Learned estimates of DFT results for known or invented materials (not simulated directly):

formula & symmetry & case & theory & remark & result \\
\hline
monoclinic MnYF₅ & C2/c & - & ML-r²SCAN+U and HSE06 & - & ε(0) 8.2 \\
monoclinic Ga₂In₄Ge₃Se₆ & Pc & - & ML-r2SCAN & without LO-TO splitting & top zone-centre optical mode 272 cm⁻¹ \\
CuTaN2 & I-42d & neutral Cu vacancy, Cu-rich & ML-r2SCAN & - & defect formation energy 0.49 eV \\
monoclinic BeCdAg₂Te₂I₂ & C2 & (100) facet, from the bulk band edges & ML-HSE06 & - & ionization potential 5.78 eV \\
monoclinic ordered Sr₀.₂Ca₀.₈O & C2/m & at 300 K & ML-r2SCAN & - & κ_lat without phonon-isotope scattering 8.6 W/m·K \\
amorphous Al₂O₃ covered by Cr₃Rh, interfacial oxygen 4.5 nm⁻² & - & - & ML-r2SCAN & a learned potential made the glass; this method failed a lab check & effective work function (EWF) 4.83 eV \\
rhombohedral Ag₄MgSb₂ & R3̄m & (Mg_Sb + Sb_Mg) defect complex, charge: 0 & ML-r²SCAN+rVV10 & - & close anti-site pair energy 1.18 eV \\
Bi₂Te₃(0001) [R3̄m]/InGaO₃(0001) [P6₃/mmc] heterojunction & - & - & ML-r²SCAN+rVV10 with HSE06 band edges & - & valence band offset E_v(film) − E_v(substrate) 2.47 eV \\
β-Ga₀.₇₅Al₁.₂₅O₃/β-Al₀.₂₅In₀.₂₅Ga₁.₅O₃ on β-Al₀.₅Ga₁.₅O₃(001) & - & - & an ML model of a dielectric-dependent hybrid with spin–orbit coupling & this method failed a lab check & valence band offset E_v(first layer) − E_v(second layer) -0.24 eV \\
MnPd2V3 & P4/mmm & (001) surface & ML-r2SCAN & - & surface energy γ 1.78 J/m2 \\
monoclinic LaCaO₄ & C2/m & - & ML-r²SCANh & - & estimated E_g 3.19 eV \\
amorphous As74La17Al9 oxide & - & - & ML-r2SCAN & a learned potential made the glass & E_form -2.26 eV atom⁻¹ \\
Hf2ZrSnO8 & I-42m & - & ML-HSE06 & - & ε(0) 47.0 \\
Cs2MgSiTe4 & C2/c & (111) surface & ML-r²SCAN+rVV10 & - & surface energy γ 0.25 J/m2 \\
triclinic C₁₅H₁₂N₂O₄ & P1̄ & - & ML-HSE06 & without LO-TO splitting & top zone-centre optical mode 3238 cm⁻¹ \\
amorphous Ti₀.₆Ta₀.₄O₁.₈₉N₀.₂₁/4H-SiC gate stack & - & - & ML-r²SCAN with hybrid band edges & a learned potential made the glass; this method failed a lab check & conduction band discontinuity (barrier for electrons) -0.33 eV \\
Na15Pb4 & I-43d & Na and Pb on each other's sites, charge: 0 & ML-r2SCAN & - & close anti-site pair energy 0.78 eV \\
Co(0001)–PtS₂ monolayer interface & - & - & ML-r²SCAN+rVV10 with HSE06 band edges & this method failed a lab check & Φ_Bn 1.18 eV \\
triclinic C₂₂H₂₆Cl₂N₆Pd & P1̄ & - & ML-r²SCAN+rVV10 & without LO-TO splitting & top zone-centre optical mode 3355 cm⁻¹ \\
cubic Ti₁₉N₂₀ & P4̄3m & (N_Ti + Ti_N) defect complex, charge: 0 & ML-r2SCAN & - & close anti-site pair energy 10.51 eV \\
rhombohedral Sn₄Ga₃In₁₂Zn₃ & R3m & - & ML-r2SCAN & - & plasma frequency ω_p 5.53 eV \\
orthorhombic NbTiHfN₃ & Amm2 & (001) facet & ML-r2SCAN & - & surface energy γ 2.24 J/m2 \\
P63/mmc Zr(10-10) on Fd-3m MgAl2O4(110) & - & - & ML-r²SCAN+rVV10 with HSE06 band edges & this method failed a lab check & Φ_Bn 2.62 eV \\
monoclinic NdTaO₄ (neodymium tantalate) & P2₁/c & oxygen vacancy diffusion, ion charge: -2, path: the easiest & ML-r²SCAN on a learned potential's paths & - & migration barrier 0.54 eV \\